A machine-learned model estimated all of the following values to approximate the stated functional; they are not calculations or measurements. Some random noise has been added.

With the estimated HSE06 hybrid DFT functional, the binding energy (positive if they attract) (between neutral defects) for interstitial F next to interstitial F in zinc-blende InP (F-43m) works out to 1.0 eV.
For an overlayer of Cu(111) on BaO-terminated BaZrO$_3$(001) with Si at a dose of 1.4e15 cm^-2 at the buried interface (remark: not checked against measurements), the relaxed separation energy per unit area at the estimated r2SCAN meta-GGA level of theory is 1.04 J m⁻².
For reference, the estimated HSE06 hybrid DFT pair binding energy (neutral defects, energy released on pairing) for a defect pair of Y-site Au and Y-site Ba in cubic yttrium oxide is about 0.8 eV.
Estimated r2SCAN meta-GGA segregation energy (best interface site versus semiconductor bulk, negative values favour pile-up) for interstitial Cu at the buried interface of TiGe$_2$ (C54)-covered SiGe(001) (remark: an idealized interface): -1.5 eV.
If you need the interfacial dopant segregation energy for an interface between Mg and Si(001) containing an interstitial Zr atom (remark: an idealized interface), estimated r2SCAN meta-GGA gives -1.70 eV.
The estimated r2SCAN meta-GGA functional places the work of adhesion (energy per area to part the interface into relaxed surfaces, leaving the impurity where the energy is lower) for the interface between Ir(111) and ReB$_2$(10$\bar{1}$0) containing a sheet density of 1.0e15 Cl atoms per cm² (remark: not checked against measurements) at about 0.0 J m⁻².
The entry for the complex formed when an interstitial Mo atom joins a cluster of one P substituted next to a vacancy in diamond-cubic Ge (Fd-3m) records the estimated HSE06 hybrid DFT interstitial binding energy (relative to the existing neutral cluster and a distant neutral interstitial, positive if bound) as about 3.8 eV.
In estimated HSE06 hybrid DFT, the E_bind (neutral pair from neutral constituents, energy cost of separating the pair) associated with interstitial Fe next to interstitial Ta in InGaZnO4 (P2/m, an ordered alloy) is 0.7 eV.
In this work, the interfacial segregation energy for the Zn-on-Si substitution at the junction of VGe$_2$ (CrSi2 type) and SiGe(110) (remark: an idealized interface) at the estimated r2SCAN meta-GGA level is about -0.90 eV.
In this work, the binding energy (positive if they attract) (between neutral defects) for Se on As's site next to interstitial F in zinc-blende GaAs (F-43m) at the estimated HSE06 hybrid DFT level is 1.2 eV.
For a complex of a substitutional H impurity at the P site and interstitial Sc in zinc blende GaP, estimated HSE06 hybrid DFT gives the binding energy of the complex for neutral defects (positive means attraction) as 2.6 eV.
Going by estimated HSE06 hybrid DFT, the binding energy of the added interstitial for the complex formed when one Ta atom in an interstitial position joins the vacancy-centred Mg2V cluster in diamond-cubic Ge (Fd-3m) (remark: all defects neutral) should be 1.9 eV.
Using estimated r2SCAN meta-GGA, we find that the dopant segregation energy (positive if the dopant prefers the semiconductor interior to every interface site) for interstitial Au at the NbPt$_2$/SiGe(110) interface (remark: an idealized interface) is -2.4 eV.
Estimated HSE06 hybrid DFT | a molybdenum–ruthenium defect pair (Mo_Ge–Ru_i) in α-germanium | Eb (neutral pair from neutral constituents, positive means attraction) | 2.1 eV
